Estimates from a network trained on simulations for real and hypothetical materials (not simulated directly)

[ML-r2SCAN] RaYBiO4 in Pca2_1, (112)-oriented surface: E_surf = 0.6 J/m2
[ML-r2SCAN] (Be,Gd)Ox-inserted amorphous SiO2/HfO2 (inserted cations: 50% Be, 50% Gd) (remark: a learned potential made the glass; this method failed a lab check; the HfO2 is largely crystalline): shift in threshold voltage = -0.23 V
[ML-r2SCAN] iron contact to aluminum phosphide (001): interface energy = 3.5 J/m2
[ML-r2SCAN] Mn2Co4RhGa8 in P31m: free-carrier plasma frequency = 3.6 eV